Surrogate-model predictions

* MgTe(101̄0)/CuCl(111)A interface: ML-r2SCAN+rVV10 interface separation energy 0.6 J/m2
* Fm-3m Cs2SnCl6(111) on Pmn21 Cu2CdSiS4(010): ML-r2SCAN+rVV10 interface separation energy 0.3 J/m2
* GdNbO₄(110)/YFeO₃(110) interface: ML-r2SCAN+rVV10 interface separation energy 1.5 J/m2
* Nb₃Au(110)/RbLuSe₂(0001) interface: ML-r2SCAN+rVV10 (remark: this method failed a lab check: work of separation) interface separation energy 0.5 J/m2
* Zr₅Te₄(110)/PdHg(101) interface: ML-r2SCAN+rVV10 interface separation energy 1.4 J/m2
* CaWO₄(112)/CdF₂(111) interface: ML-r2SCAN+rVV10 interface separation energy 1.1 J/m2
* P63/mcm Ti5Si3(0001) on P-3m1 TiS2(0001): ML-r2SCAN+rVV10 (remark: this method failed a lab check: work of separation) interface separation energy 2.5 J/m2
* K₂MgH₄(001)/Sb₂S₃(101) interface: ML-r2SCAN+rVV10 interface separation energy 0.3 J/m2
* Ba₂CaWO₆(110)/TiO₂(112) [I4₁/amd] interface: ML-r2SCAN+rVV10 interface separation energy 1.1 J/m2
* Cmcm Hf3AlN(001) on Fm-3m ScSb(100): ML-r2SCAN+rVV10 interface separation energy 2 J/m2
* Mo₂C(101)/Rb₂SnCl₆(111) interface: ML-r2SCAN+rVV10 (remark: this method failed a lab check: work of separation) interface separation energy 1.7 J/m2
* NdRhO₃(100)/GdAlO₃(001) interface: ML-r2SCAN+rVV10 interface separation energy 3.3 J/m2
* Fm-3m Co2FeAl(100) on C2/m Ni3Sn4(001): ML-r2SCAN+rVV10 interface separation energy 4 J/m2
* NaYS₂(0001)/GaAs(110) interface: ML-r2SCAN+rVV10 interface separation energy 0.3 J/m2
* P6/mmm TiB2(0001) on F-43m CdTe(111)B: ML-r2SCAN+rVV10 (remark: this method failed a lab check: work of separation) interface separation energy 2.9 J/m2
* TaC(100)/AgGaS₂(110) interface: ML-r2SCAN+rVV10 (remark: this method failed a lab check: work of separation) interface separation energy 1 J/m2
* I4/mcm Ir3Si(001) on Fm-3m ZrB12(100): ML-r2SCAN+rVV10 interface separation energy 5.3 J/m2
* PtCoO₂(0001)/ZrSi(001) interface: ML-r2SCAN+rVV10 interface separation energy 5.8 J/m2
* HfN(100)/LuNbO₄(110) interface: ML-r2SCAN+rVV10 (remark: this method failed a lab check: work of separation) interface separation energy 1.5 J/m2
* Pm-3m MgAu(100) on Fm-3m Cu(111): ML-r2SCAN+rVV10 interface separation energy 2.7 J/m2
* Mo-terminated SrMoO₃(001)/Au(111) interface: ML-r2SCAN+rVV10 (remark: this method has passed no lab check, and failed one on pairs that react) work of interfacial separation per unit area 1.6 J/m2
* LaAlO₃(101̄0)/Pt(111) interface: ML-r2SCAN+rVV10 (remark: this method failed a lab check: a work of adhesion's change between two substrates) work of interfacial separation per unit area 1.1 J/m2
* Ru(0001)/CaSO₄(100) interface: ML-r2SCAN+rVV10 (remark: this method failed a lab check: work of separation) interface separation energy 0.6 J/m2
* Pm-3m Cu3Au(100) on I4/mmm MoSi2(110): ML-r2SCAN+rVV10 interface separation energy 3.5 J/m2